According to an ML model of the study of adsorption in HSE06+D4 (starting from r2SCAN's structures), Li$_5$LaScAg$_5$ (10$\bar{2}$) (Pm, monoclinic) has an adsorption energy of sulfur from HSE06 with the D4 dispersion correction of -3.3 eV.
According to an ML model of the study of adsorption in HSE06 (starting from r2SCAN's structures), NdTaO$_4$ (101) (I4$_1$/amd, tetragonal) has an OH adsorption energy (HSE06) of 2.4 eV.
At the ML model of the study of adsorption in HSE06 (starting from r2SCAN's structures) level, CuNiSi$_2$ (011) (P2$_1$/m, monoclinic) shows a CH$_3$ adsorption energy (HSE06) of -0.2 eV.
At the ML model of the study of adsorption in HSE06+D4 (starting from r2SCAN's structures) level, C$_{16}$H$_{18}$RuS$_2$ (001) (P$\bar{1}$, triclinic) shows an adsorption energy E$_{ads}$ of CO calculated using HSE06 with the D4 dispersion correction of -0.5 eV.